Machine-learning estimates for materials that may not exist (not calculations).

## Tm2CaO4 in P2, no. 3
ML-DFT-r2SCAN results
κL (avg., isotopically pure, 300 K, r2SCAN-BTE): 6.5 W/(m·K)

## GaP2O6F in C2/c, no. 15, temperature: 300
ML-DFT-r2SCAN results
κL (avg., isotopically pure, 300 K, r2SCAN-BTE): 4.0 W/(m·K)

## BaV2W4O14 in P-1, no. 2, calculated at 300 K
ML-r2SCAN+U results
phonon thermal conductivity of the isotopically pure crystal: 4.7 W/(m·K)

## NaKAs3 in Fmmm, no. 69
ML-DFT-r2SCAN results
κL (avg., isotopically pure, 300 K, r2SCAN-BTE): 0.67 W/(m·K)

## Y6Al2SnS14 in P1, at 300 K
ML-DFT-r2SCAN results
phonon thermal conductivity of the isotopically pure crystal: 1.08 W/(m·K)

## Na3P5O14 in C2/m, no. 12, temperature: 300
ML-r2SCAN+rVV10 results
κL (avg., isotopically pure, 300 K, r2SCAN-BTE): 1.23 W/(m·K)

## Pd2Na2Si4O11 in P-1, no. 2, calculated at 300 K
ML-DFT-r2SCAN results
phonon thermal conductivity of the isotopically pure crystal: 2.95 W/(m·K)

## OsPb15Te24 in P1, no. 1, temperature: 300
ML-r2SCAN+rVV10 results
κL (avg., isotopically pure, 300 K, r2SCAN-BTE): 0.38 W/(m·K)

## HoCsSe2 in P21, no. 4, temperature: 300
ML-r2SCAN+rVV10 results
κL (avg., isotopically pure, 300 K, r2SCAN-BTE): 1.46 W/(m·K)

## GaIn2ScN4 in Pmn21, no. 31, temperature: 300
ML-r2SCAN+rVV10 results
κL (avg., isotopically pure, 300 K, r2SCAN-BTE): 46 W/(m·K)

## Sc2ZrTaN5 in P1, temperature: 300
ML-DFT-r2SCAN results
κL (avg., isotopically pure, 300 K, r2SCAN-BTE): 9.5 W/(m·K)

## Si9Sn3AsPSe in Pbca, no. 61, temperature: 300
ML-DFT-r2SCAN results
κL (avg., isotopically pure, 300 K, r2SCAN-BTE): 11.0 W/(m·K)